# Properties predicted by machine learning for known or invented materials

When bilayer Ti5P2Te4 is calculated with ML-r²SCAN+rVV10 (remark: this method failed a lab check), the ideal work of separation is 0.379 J/m2.
When bilayer actinium is calculated with ML-r²SCAN+rVV10 (remark: this method failed a lab check), the ideal work of separation is 0.329 J/m2.
We ran ML-r²SCAN+rVV10 on bilayer CdTeSe3 (remark: this method failed a lab check) and found that its ideal work of separation is 0.341 J/m2.
We ran ML-r²SCAN+rVV10 on two-layer CrTeSe (remark: this method failed a lab check) and found that its ideal work of separation is 0.482 J/m2.
We ran ML-r²SCAN+rVV10 on bilayer MgGeTe (remark: this method failed a lab check) and found that its ideal work of separation is 0.270 J/m2.
When two-layer La2PBr2 is calculated with ML-r²SCAN+rVV10 (remark: this method failed a lab check), the ideal work of separation is 0.203 J/m2.
We ran ML-r²SCAN+rVV10 on bilayer TaNi2Te2 (remark: this method failed a lab check) and found that its ideal work of separation is 0.371 J/m2.
We ran ML-r²SCAN+rVV10 on bilayer PbAs2Se4 (remark: this method failed a lab check) and found that its ideal work of separation is 0.323 J/m2.
When bilayer YTe3 is calculated with ML-r²SCAN+rVV10 (remark: this method failed a lab check), the ideal work of separation is 0.380 J/m2.
When two-layer Zr2PS2 is calculated with ML-r²SCAN+rVV10 (remark: this method failed a lab check), the ideal work of separation is 0.327 J/m2.
When bilayer ZrBrCl3 is calculated with ML-r²SCAN+rVV10 (remark: this method failed a lab check), the ideal work of separation is 0.175 J/m2.
When two-layer PbSe is calculated with ML-r²SCAN+rVV10 (remark: this method failed a lab check), the ideal work of separation is 0.359 J/m2.
We ran ML-r²SCAN+rVV10 on two-layer CoSb2O3Br2 (remark: this method failed a lab check) and found that its ideal work of separation is 0.251 J/m2.
When bilayer AuI is calculated with ML-r²SCAN+rVV10 (remark: this method failed a lab check), the ideal work of separation is 0.262 J/m2.
We ran ML-r²SCAN+rVV10 on bilayer CoOsS4 (remark: this method failed a lab check) and found that its ideal work of separation is 0.613 J/m2.
We ran ML-r²SCAN+rVV10 on two-layer ThSe3 (remark: this method failed a lab check) and found that its ideal work of separation is 0.277 J/m2.
When two-layer ScSnTe is calculated with ML-r²SCAN+rVV10 (remark: this method failed a lab check), the ideal work of separation is 0.391 J/m2.
We ran ML-r²SCAN+rVV10 on two-layer AcCuP2Se6 (remark: this method failed a lab check) and found that its ideal work of separation is 0.269 J/m2.
We ran ML-r²SCAN+rVV10 on two-layer CoTe (remark: this method failed a lab check) and found that its ideal work of separation is 0.368 J/m2.
We ran ML-r²SCAN+rVV10 on bilayer TaOsTe4 (remark: this method failed a lab check) and found that its ideal work of separation is 0.364 J/m2.
We ran ML-r²SCAN+rVV10 on bilayer Nb3WSe8 (remark: this method failed a lab check) and found that its ideal work of separation is 0.371 J/m2.
We ran ML-r²SCAN+rVV10 on two-layer ScHCl (remark: this method failed a lab check) and found that its ideal work of separation is 0.232 J/m2.
When two-layer InSb2S4F is calculated with ML-r²SCAN+rVV10 (remark: this method failed a lab check), the ideal work of separation is 0.424 J/m2.
We ran ML-r²SCAN+rVV10 on two-layer ZnAsSe3 (remark: this method failed a lab check) and found that its ideal work of separation is 0.275 J/m2.
When two-layer TaMnTe2 is calculated with ML-r²SCAN+rVV10 (remark: this method failed a lab check), the ideal work of separation is 0.355 J/m2.
When two-layer CdGa2S4 is calculated with ML-r²SCAN+rVV10 (remark: this method failed a lab check), the ideal work of separation is 0.307 J/m2.
When two-layer AgTe is calculated with ML-r²SCAN+rVV10 (remark: this method failed a lab check), the ideal work of separation is 0.366 J/m2.
We ran ML-r²SCAN+rVV10 on two-layer MoO3 (remark: this method failed a lab check) and found that its ideal work of separation is 0.381 J/m2.
When two-layer AcI3 is calculated with ML-r²SCAN+rVV10 (remark: this method failed a lab check), the ideal work of separation is 0.207 J/m2.
We ran ML-r²SCAN+rVV10 on two-layer Fe3Se4 (remark: this method failed a lab check) and found that its ideal work of separation is 0.378 J/m2.
When two-layer TcCl3 is calculated with ML-r²SCAN+rVV10 (remark: this method failed a lab check), the ideal work of separation is 0.226 J/m2.
We ran ML-r²SCAN+rVV10 on bilayer CaICl (remark: this method failed a lab check) and found that its ideal work of separation is 0.174 J/m2.